Estimates, from a fitted model

Columns: ML-estimated energy gap [eV]; ML-estimated Debye temperature [kelvins]; ML-estimated bulk modulus [GPa]
In3Te2.14Se0.86: 0.47 167 35
Rb3VO4: 4.0 224 32
Zr0.97Ti0.03Sb2O7: 3.7 519 160
C0.91Ti0.09O2: 4.0 318 15
Ba0.57Zn1.02Cu2.06Si0.41Se3.3S0.7: 1.9 252 61
BaSe6.92Bi4S0.08 (space group Pc): 0.57 169 40
Y0.9La0.1CuOSe: 2.6 291 90
Ca0.3Sr0.7WO4 (calcium strontium tungsten oxide): 4.6 318 80